Machine-learning estimates, not calculations

When P6/mmm ScB2(11-20) on P6/mmm SrAg5(10-10) is calculated with ML-predicted r²SCAN+rVV10, the W$_{sep}$ is 2.5 J m-2.
We ran ML-predicted r²SCAN+rVV10 on Pm-3m CsBr(100) on I-43m Ca4Al6O13(100) and found that its W$_{sep}$ is 0.55 J m-2.